Calculated results with some random noise added

Compound, Case, Theory, Energy gain upon Ga_Al(0) + S_N(+1) → Ga_Al–S_N(+1) [eV]
wurtzite AlN, substitutional S on the N sublattice beside a Ga atom occupying an Al site, approximate HSE06, 0.34